ML estimates for known or invented materials (not calculations):

| Compound | Method | Remark | Result |
|---|---|---|---|
| interface of GeSn (Sn content 12.5%) with GaPSb (Sb content 31.25%) on a (001) Si substrate | ML-HSE06 + SOC | this method failed a lab check | conduction band step from Ge0.875Sn0.125 to GaP0.6875Sb0.3125 0.22 eV |
| Hg0.625Cd0.375S/Hg0.4375Mg0.5625Se on Zn0.25Cd0.75Se(001) | ML-HSE06 + SOC | this method failed a lab check | conduction band step from Hg0.625Cd0.375S to Hg0.4375Mg0.5625Se 0.64 eV |
| In0.4375Al0.3125Ga0.25P/GaAs0.875Sb0.125 on Al0.625Ga0.375P(001) | ML-HSE06 + SOC | this method failed a lab check | conduction band step from In0.4375Al0.3125Ga0.25P to GaAs0.875Sb0.125 0.09 eV |
| In0.3125Ga0.6875As/In0.5625Ga0.4375P on In0.3125Ga0.6875P(110) | ML-HSE06 + SOC | this method failed a lab check | conduction band step from In0.3125Ga0.6875As to In0.5625Ga0.4375P 0.32 eV |